InRhPt [P63/mmc] was studied in ML-DFT-r2SCAN, where its best-axis ρλ equals 13 ×10⁻¹⁶ Ω m².
Within ML-DFT-r2SCAN, NiMo<sub>2</sub>V [C2, No. 5] is found to have a best-axis ρλ of 10 ×10⁻¹⁶ Ω m².
Within ML-DFT-r2SCAN, Zr<sub>3</sub>Th<sub>4</sub>YB<sub>16</sub> [P-3m1, No. 164] is found to have a best-axis ρλ of 18 ×10⁻¹⁶ Ω m².
Within ML-r2SCAN+rVV10, La4Mg3Te8 [P-4m2] is found to have a best-axis ρλ of 30 ×10⁻¹⁶ Ω m².